Estimates, from a fitted model

Columns: ML-estimated refraction index; ML-estimated high-frequency dielectric constant; ML-estimated static dielectric constant; ML-estimated forbidden gap [eV]
As2 Be1 Sn1 (I-42d) = 3.57 11 12.9 1.2
CdSiAs0.1P1.9 = 3.11 9 12.0 2.2
Br1 C3 Cl3 Na1 = 1.72 3.0 4.67 3.6
Br1 Er6 N3 O4 = 2.20 4.7 15.5 3.4
Li3DySi2O7 = 1.67 2.8 8.4 7.0
As6 Eu10 I2 La2 O27 = 2.08 4.3 13.4 2.2
Fe1 H2 K2 N6 O2 Si5 = 1.83 3.4 7.9 3.7
Cr3 Li6 Mg2 O17 W1 = 1.93 3.6 7.9 2.5
Ag5 Cs1 S3 = 2.62 6.6 13.8 1.3
Pb0.48Cd0.52F2 = 1.66 2.7 16.2 5.8
KLu0.995La0.005F4 = 1.43 2.0 6.9 10.3
KMn0.2GaCu0.8F6 = 1.43 2.0 6.2 3.8
Ba1 Fe1 Na2 O8 P2 (P-3m1) = 1.67 2.8 9.3 3.3
Mg0.021Zn0.014Zr0.035Al0.93N = 2.16 4.3 10.6 5.6
Cl3 Pd1 Rb1 = 1.94 3.7 6.3 2.1
O8 Se2 Zr1 = 1.85 3.5 13.6 4.6